* Ni2Si3O8 (P43212, #96): ML-r²SCAN+U rigidity modulus 64 GPa
* NaAuGe2Cl6 (Pa-3), (210) surface: ML-DFT-r2SCAN ionisation energy 7.07 eV
* Ca5Sn2P6 (Pbam, #55): ML-DFT-HSE06 predicted band gap Eg 1.10 eV
* NaPd3B (P6/mmm, #191): ML-DFT-r2SCAN room-temperature resistivity 7.3 uOhm cm
* BiAsOSe2 (C2/m, #12): ML-HSE06+D3 static dielectric constant κ 51.9
* Mg2TiNbO5N (Pbca): ML-r²SCAN and HSE06 static dielectric constant κ 24.8
* Y5MgSe6 (C2/m, #12): ML-DFT-r2SCAN (remark: without LO-TO splitting) highest-frequency Γ mode without LO–TO splitting 242 cm-1
* phosphorene monolayer/AuAl2(111): ML-r²SCAN+rVV10 ideal work of separation (unrelaxed) 1.03 J m-2